Estimates, from a fitted model

Columns: ML-estimated formation enthalpy [eV/atom]; ML-estimated bulk modulus [GPa]; ML-estimated Young's modulus [gigapascals]; ML-estimated Debye temperature [K]; ML-estimated thermal conductivity λ [W/mK]
SmOF | -4.18 130 168 395 4.87
Ti2Rh | -0.55 170 127 362 22.2
NiMg₄ | -0.07 52 68 371 43.7
Ca3SmSnH5 | -0.69 51 92 387 21.3
MgIr | -0.31 160 187 323 102
HfZnInO₄F | -2.72 140 155 381 3.56
RbFeS₂O₈ | -1.77 34 62 365 3.20
ordered Cd₀.₅Zn₀.₅ | -0.02 52 75 247 96